Estimated by a model fitted to DFT

## wurtzite AlN, ($\mathrm{Na_{Al}}$ + $\mathrm{Zr_{Al}}$) complex
ML-predicted HSE results
remark: shallow levels aren't counted
(-1/0) thermodynamic transition level above the valence band edge: 1.24 eV

## diamond cubic Si (space group Fd-3m), Pt on Si's site next to interstitial Cl
ML-predicted HSE results
remark: shallow levels aren't counted
(0/+1) thermodynamic transition level above the valence band edge: 0.58 eV

## alpha-Al2O3 (space group R-3c), Y on Al's site next to interstitial Mn
surrogate HSE results
remark: shallow levels aren't counted
(+1/+2) thermodynamic transition level above the valence band edge: 3.43 eV

## monoclinic HfO$_2$ (space group P2$_1$/c), ($\mathrm{Lu_{Hf}}$ + $\mathrm{Mg_{Hf}}$) complex
ML-predicted HSE results
remark: shallow levels aren't counted
(0/+1) thermodynamic transition level above the valence band edge: 0.51 eV

## 3C-CSi, ($\mathrm{C_{Si}}$ + $\mathrm{Pd_{Si}}$) complex
ML-HSE results
remark: shallow levels aren't counted
(-1/0) thermodynamic transition level above the valence band edge: 1.03 eV

## α-quartz SiO2 (space group P3221), interstitial Cr next to interstitial N
ML-predicted HSE results
remark: shallow levels aren't counted
(+2/+3) thermodynamic transition level above the valence band edge: 0.05 eV

## wurtzite GaN (space group P6$_3$mc), ($\mathrm{V_{N}}$ + $\mathrm{Be_{i}}$) complex
ML-HSE results
remark: shallow levels aren't counted
(+1/+3) thermodynamic transition level above the valence band edge: 1.56 eV

## β-N$_4$Si$_3$, ($\mathrm{Cd_{Si}}$ + $\mathrm{Ga_{N}}$) complex
ML-predicted HSE results
remark: shallow levels aren't counted
(-1/0) thermodynamic transition level above the valence band edge: 2.82 eV

## C-type O$_3$Sc$_2$, ($\mathrm{In_{Sc}}$ + $\mathrm{Zr_{Sc}}$) complex
ML-HSE results
remark: shallow levels aren't counted
(-3/-1) thermodynamic transition level above the valence band edge: 5.64 eV

## monoclinic ZrO2 (space group P21/c), Ge on Zr's site next to interstitial Mn
surrogate HSE results
remark: shallow levels aren't counted
(-1/0) thermodynamic transition level above the valence band edge: 3.61 eV

## β-Ga$_2$O$_3$ (space group C2/m), ($\mathrm{Se_{O}}$ + $\mathrm{V_{O}}$) complex
surrogate HSE results
remark: shallow levels aren't counted
(+4/+6) thermodynamic transition level above the valence band edge: 0.07 eV

## InGaZnO4 (space group P2/m), vacancy of Ga next to a vacancy of In, an ordered alloy
ML-estimated HSE results
remark: shallow levels aren't counted
(-2/0) thermodynamic transition level above the valence band edge: 1.48 eV